Formula & Symmetry & System & Functional & Remark & Result \\
\hline
(2 0 1) Os$_3$NiSb$_8$ surface & P1 & - & ML-RPBE & - & hydrogen adsorption energy calculated with the RPBE functional -0.34 eV \\
amorphous Sn-B-O-N (cation ratio Sn:B = 93:7, N/(N+O) = 0.4) & - & - & ML-r2SCAN with HSE06's shift & a learned potential made the glass; this method failed a lab check & predicted Tauc optical gap 1.85 eV \\
ordered SrHf$_{0.5}$Ti$_{0.5}$B$_2$O$_6$ & P$\bar{1}$ & - & ML-r2SCAN meta-GGA & - & electronic part of the relative permittivity at the r²SCAN level 3.41 \\
Na$_2$Cu$_4$S$_3$ & C2/m & substitutional vanadium on the S site, in the growth that favours it most & ML-r2SCAN with HSE06 band edges & further charges may be stable & midgap formation energy 3.19 eV \\
amorphous SnAlInO$_x$ (Sn:Al:In = 64:29:7) & - & - & ML-r2SCAN with HSE06's shift & a learned potential made the glass; this method failed a lab check & predicted Tauc optical gap 2.67 eV \\
amorphous AlLaSiTaO$_x$ (Al:La:Si:Ta = 37:30:29:4) & - & - & ML-r2SCAN meta-GGA & a learned potential made the glass & energy of formation -3.28 eV per atom \\
Sr$_2$Zn$_2$Ga$_6$As$_4$S$_7$ & C2 & - & ML-r2SCAN+rVV10 & - & Tr(κ$_L$)/3 of the isotopically pure material at 300 K (BTE, r2SCAN functional) 1.83 W/(m K) \\
ordered Ba$_{0.25}$Ca$_{0.75}$SnO$_3$ & Im$\bar{3}$ & - & ML-r2SCAN+U & - & predicted band-gap energy 2.69 eV \\
(1 1 1) SrNd$_2$ZnO$_5$ surface & I4/mcm & - & ML-RPBE & - & carbon adsorption energy calculated with the RPBE functional 4.15 eV \\
SrSc$_4$Si$_5$O$_{17}$ & P2$_1$/m & Cl$_\text{O}$ defect & ML-r2SCAN with HSE06 band edges & further charges may be stable & (1+/0) thermodynamic transition level above the valence band edge 5.34 eV \\
1L-BiOBr on a Ti(10$\bar{1}$1) electrode & - & - & ML-r2SCAN+rVV10 with HSE06 band edges & this method failed a lab check & Φ$_{Bn}$ -0.46 eV \\
Be(0001)/Sb$_2$S$_3$(101) & - & - & ML-r2SCAN+rVV10 with HSE06 band edges & this method failed a lab check & Φ$_{Bn}$ 0.69 eV \\